Ba₃WN₃ (space group P6₃/m) / ML-r2SCAN+rVV10 / reflectivity at 633 nm 22 %
Li₃MnCo₆Si₈B (space group Cmcm) / ML-DFT (r2SCAN) / reflectivity at 633 nm 45 %
MgPt2Ge2 (space group Pmmn) / ML-DFT (r2SCAN) / reflectivity at 633 nm 58 %
TiFeP₂ (space group P4/nmm) / ML-DFT (r2SCAN) / reflectivity at 633 nm 56 %
Ni₂Rh₃ (space group Pm) / ML-DFT (r2SCAN) / reflectivity at 633 nm 75 %
Mn₂Cu₃Bi₂Pt (space group Im-3) / ML-DFT (r2SCAN) / reflectivity at 633 nm 59 %
RhGaAl₂ (space group C2/c) / ML-DFT (r2SCAN) / reflectivity at 633 nm 51 %
Y₄Zr₅Sc₆Ag₈Ge₂₀Au₁₂ (space group P2/m) / ML-DFT (r2SCAN) / reflectivity at 633 nm 54 %
ordered Sr₀.₅Ca₁.₅Bi₃ (space group Pmm2) / ML-r2SCAN+rVV10 / reflectivity at 633 nm 56 %
Mn2CoAg3Sn6Ru4 (space group P4/mmm) / ML-DFT (r2SCAN) / reflectivity at 633 nm 51 %
RhPd₃P₂ (space group Pmc2₁) / ML-DFT (r2SCAN) / reflectivity at 633 nm 52 %
CaPtAl₁₁ (space group C2/m) / ML-DFT (r2SCAN) / reflectivity at 633 nm 77 %
Sr₅Pd₂Al₃Sb (space group P-6m2) / ML-DFT (r2SCAN) / reflectivity at 633 nm 48 %
Ca4PdAu (space group C2/c) / ML-DFT (r2SCAN) / reflectivity at 633 nm 71 %
LaIn₂Cu (space group Cmcm) / ML-DFT (r2SCAN) / reflectivity at 633 nm 57 %
Sr2CaPd2 (space group P4/mbm) / ML-DFT (r2SCAN) / reflectivity at 633 nm 54 %
BaYB₁₂ (space group Fm-3m) / ML-DFT (r2SCAN) / reflectivity at 633 nm 15 %
Mg3Rh3Ru2 (space group Immm) / ML-DFT (r2SCAN) / reflectivity at 633 nm 66 %
Ca₂PdO₄ (space group I4/mmm) / ML-DFT (r2SCAN) / reflectivity at 633 nm 23 %
Mg₂Au₃Ga₈ (space group C2/m) / ML-DFT (r2SCAN) / reflectivity at 633 nm 71 %
La₂Ir₂GeFr (space group P-6m2) / ML-DFT (r2SCAN) / reflectivity at 633 nm 46 %
TaPt₅Cu₄ (space group P4/mmm) / ML-DFT (r2SCAN) / reflectivity at 633 nm 64 %
Zr₂AlP (space group Cmcm) / ML-DFT (r2SCAN) / reflectivity at 633 nm 50 %
Hf₂VNi₉ (space group P4/mmm) / ML-DFT (r2SCAN) / reflectivity at 633 nm 63 %
In₂GaBi₁₂Se₂₁ (space group R-3m) / ML-r2SCAN+rVV10 / reflectivity at 633 nm 45 %
HfNb₁₁ (space group Cmmm) / ML-DFT (r2SCAN) / reflectivity at 633 nm 56 %
Sc₉Fe₃Co₄Ge₉Ir₂ (space group R-3m) / ML-DFT (r2SCAN) / reflectivity at 633 nm 50 %
Mn₃Pd₆Pb (space group C2/m) / ML-DFT (r2SCAN) / reflectivity at 633 nm 60 %
Sr₂PdRhSn₄ (space group Amm2) / ML-DFT (r2SCAN) / reflectivity at 633 nm 42 %
Pd₃Au₃Ga₂ (space group P-62m) / ML-DFT (r2SCAN) / reflectivity at 633 nm 58 %
LaIn₂Cu₇SiSb₈ (space group Pnnm) / ML-DFT (r2SCAN) / reflectivity at 633 nm 60 %
MgCu (space group P6₃/mmc) / ML-r2SCAN+rVV10 / reflectivity at 633 nm 79 %